Estimates, from a fitted model

# ML-estimated total thermal conductivity [W/mK]
Ca$_{3}$Ir$_{2}$O$_{7}$, 4.8
Sr2Li6P5, 3.2
Cu$_{0.88}$Ag$_{0.098}$Tl$_{0.002}$InTe$_{2}$, 2.6
Rb5BiSe4, 0.58
BiSiO$_{3}$, 2.4
Ca2Sr(LaO3)2, 1.7
FeP$_{3}$, 18
InSiS3, 1.6
Sc$_{0.91}$Yb$_{0.09}$CoO$_{3}$, 5.7
ZrFeSb, 9
B$_{5}$Ir$_{4}$Na$_{2}$Pd$_{2}$Sb$_{2}$, 10
Cs$_{7}$Tl$_{3}$Sn$_{2}$I$_{12}$Br$_{12}$, 0.25
PrNi$_{4}$As$_{12}$, 6.8
Mo0.11W0.89S2, 90
La$_{4}$Si$_{3}$O$_{12}$ (I-43d), 3.3
Ba$_{2}$Cd$_{3}$H$_{6}$F$_{16}$, 1.1
Y$_{5}$Ge$_{1.2}$Sb$_{1.8}$, 1.3
Zr0.85Y0.15O1.926, 2.1
In$_{0.76}$Sn$_{1.14}$Mo$_{6}$Te$_{6}$, 1.3
RhSn$_{0.94}$Ge$_{0.06}$Y, 10
Ba5Mn2Cd6Sb10, 0.9
Zr$_{3}$NbI$_{13}$, 0.58
W$_{3}$Au, 26
Zn$_{0.95}$Be$_{0.05}$Te, 6.9